Estimates from a network trained on simulations (not first-principles results)

We ran ML-r2SCAN+rVV10 on TiSe(10-10)/YOF(0001) (remark: this method failed a lab check) and found that its work of separation per unit area is 0.44 J/m2.
When VIr3(100)/BaTe3(100) is calculated with ML-r2SCAN+rVV10 (remark: this method failed a lab check), the work of separation per unit area is 2.81 J/m2.
We ran ML-r2SCAN+rVV10 with HSE06 band edges on P63/mmc Ru(10-10) on I222 Ag2BaSnSe4(001) (remark: this method failed a lab check) and found that its Schottky barrier height for electrons is 0.91 eV.
We ran ML-r2SCAN on ZnB2Te3Pt2Rh5 in Pmm2 and found that its heat of formation is -0.33 eV/atom.
We ran ML-r2SCAN on the lanthanum manganese arsenide La2Mn5As2 in P4/mmm and found that its predicted energy gap is 0.00 eV.
When W2Al in P42/mnm is calculated with ML-r2SCAN, the predicted energy gap is 0.00 eV.
When intermetallic HfMnZn3Ni4 in I4/mmm is calculated with ML-PBEsol+SOC, the electron-phonon resistivity at 300 K is 27.8 micro-ohm cm.
When the GaPSb (93.75% Sb)/CdSe interface, (110) orientation, at the in-plane lattice constant of GaAs is calculated with ML-HSE06+SOC (remark: this method failed a lab check), the valence-band edge of GaP0.0625Sb0.9375 above that of CdSe is 1.55 eV.
We ran ML-r2SCAN on Ta0.4Mg0.36Si0.24O1.84 glass (remark: a learned potential made the glass) and found that its energy of formation per atom is -2.96 eV/atom.
We ran ML-r2SCAN+rVV10 on Ti(0001) on Ni2B(101) (CuAl2 structure) (remark: this method failed a lab check) and found that its interface separation energy is 5.36 J/m2.
We ran ML-r2SCAN+rVV10 on C7H5MgNO5 in P21/c and found that its predicted energy gap is 3.42 eV.
We ran ML-r2SCAN on crystalline RuZn on amorphous HfSiO4 (remark: a learned potential made the glass) and found that its rigid work of separation is 0.85 J/m2.